Estimates, from a fitted model

For each compound: ML-estimated tensile modulus [gigapascals]; ML-estimated shear modulus μ [GPa]; ML-estimated volume per atom [Å³ per atom]
Ti5Pd1.9Si1.1, 190, 70, 15.87
Sr2NbBiWO9, 120, 48.0, 13.96
Ti0.3V0.7C, 480, 206, 9.50
Ta0.4V0.6C, 490, 214, 9.99
auric iodide, 18, 6.9, 37.5
Al9Fe2, 160, 64, 14.90
HfRu0.99Fe0.01Sb, 160, 61, 19.58
NdCoMo2O8, 90, 34.4, 14.06
Li8Sn3, 52, 22.2, 18.18
CRe0.33W0.67, 663, 294, 10.24
LiTaNbN3, 420, 175, 10.03
ZrTi2, 100, 36.1, 19.58
BaZn2N2, 130, 54, 15.41
NbN0.9506Li0.0294, 380, 150, 10.64
Ca2NaAlGe2, 65, 27.7, 24.3
Ta0.54Fe0.3Al0.1472Ge0.0128, 250, 96, 15.19